Estimates for ideal, clean interfaces

[ML-predicted r2SCAN+rVV10] F-43m CdTe(111)A on P4/nmm LaCuOS(101): work of separation = 0.68 J m⁻²
[ML-predicted r2SCAN+rVV10] P-3m1 Ce2N2Se(01-11) covered by Pm-3m NiAl(110) (remark: this method failed a lab check: work of separation): work of separation = 1.58 J m⁻²
[ML-predicted r2SCAN+rVV10] Pm-3m TlBr(110) covered by Pm-3m SrTl(110) (remark: this method failed a lab check: work of separation): work of separation = 1 J m⁻²
[ML-predicted r2SCAN+rVV10] P-42_1m BaSe3(100) covered by P-6m2 WN(10-10) (remark: this method failed a lab check: work of separation): work of separation = 0.45 J m⁻²